{"formula": "monoclinic CsUI4Cl2", "sg": "C2/c", "xc": "ML-r2SCAN+U", "distance to the next valence band of its spin [eV]": 0.02}
{"formula": "monoclinic NaCu2H3Se2O10", "sg": "C2/m", "xc": "ML-r2SCAN meta-GGA", "distance to the next valence band of its spin [eV]": 0.09}
{"formula": "orthorhombic AlGaFeO4", "sg": "Pnma", "xc": "ML-r2SCAN+U", "distance to the next valence band of its spin [eV]": 0.00}
{"formula": "monoclinic Cs5Mn2F12", "sg": "C2/m", "xc": "ML-r2SCAN+U", "distance to the next valence band of its spin [eV]": 0.42}
{"formula": "cubic Fr2KGdF6", "sg": "Fm-3m", "xc": "ML-r2SCAN meta-GGA", "distance to the next valence band of its spin [eV]": 0.00}
{"formula": "orthorhombic BaMg2Co6O12", "sg": "Imma", "xc": "ML-r2SCAN+U", "distance to the next valence band of its spin [eV]": 0.00}
{"formula": "monoclinic HfScMnCrO6", "sg": "Cm", "xc": "ML-r2SCAN+U", "distance to the next valence band of its spin [eV]": 0.09}
{"formula": "orthorhombic Li2VF4", "sg": "Imma", "xc": "ML-r2SCAN+U", "distance to the next valence band of its spin [eV]": 0.01}
{"formula": "trigonal KUV2O8", "sg": "P-3m1", "xc": "ML-r2SCAN+U", "distance to the next valence band of its spin [eV]": 1.25}
{"formula": "triclinic Ba2FeMgSb2F14", "sg": "P-1", "xc": "ML-r2SCAN meta-GGA", "distance to the next valence band of its spin [eV]": 0.75}
{"formula": "tetragonal Mg30MnCuMo2O37", "sg": "P4/mmm", "xc": "ML-r2SCAN+U", "distance to the next valence band of its spin [eV]": 0.16}
{"formula": "cubic Cs2KMoF6", "sg": "Fm-3m", "xc": "ML-r2SCAN+U", "distance to the next valence band of its spin [eV]": 0.00}
{"formula": "monoclinic Ag2CuPdF6", "sg": "P2_1/c", "xc": "ML-r2SCAN meta-GGA", "distance to the next valence band of its spin [eV]": 0.01}
{"formula": "Tb2ErFeO6", "sg": "Pnma", "xc": "ML-r2SCAN+U", "distance to the next valence band of its spin [eV]": 0.00}
{"formula": "rhombohedral K3Tl3MnCl8", "sg": "R-3m", "xc": "ML-r2SCAN+U+rVV10", "distance to the next valence band of its spin [eV]": 0.01}
{"formula": "Zn3Cu4NiF16", "sg": "I4/mcm", "xc": "ML-r2SCAN meta-GGA", "distance to the next valence band of its spin [eV]": 0.00}
{"formula": "monoclinic NiMn2F6", "sg": "P2_1", "xc": "ML-r2SCAN+U+rVV10", "distance to the next valence band of its spin [eV]": 0.01}
{"formula": "triclinic Mn4Ti4O13", "sg": "P1", "xc": "ML-r2SCAN+U", "distance to the next valence band of its spin [eV]": 0.13}
{"formula": "cubic Fr2NaCrCl6", "sg": "Fm-3m", "xc": "ML-r2SCAN+U+rVV10", "distance to the next valence band of its spin [eV]": 0.01}
{"formula": "monoclinic Sr2Mn2NCl5", "sg": "P2_1/c", "xc": "ML-r2SCAN+U", "distance to the next valence band of its spin [eV]": 0.00}
{"formula": "cubic NaNpF6", "sg": "Fm-3m", "xc": "ML-r2SCAN meta-GGA", "distance to the next valence band of its spin [eV]": 0.61}
{"formula": "monoclinic NiPb2F6", "sg": "C2/c", "xc": "ML-r2SCAN+U", "distance to the next valence band of its spin [eV]": 0.01}
{"formula": "tetragonal Ca2NiF6", "sg": "P4_2/mnm", "xc": "ML-r2SCAN meta-GGA", "distance to the next valence band of its spin [eV]": 0.00}
{"formula": "monoclinic C4H14Cl2P2OV", "sg": "C2/c", "xc": "ML-r2SCAN+rVV10", "distance to the next valence band of its spin [eV]": 0.00}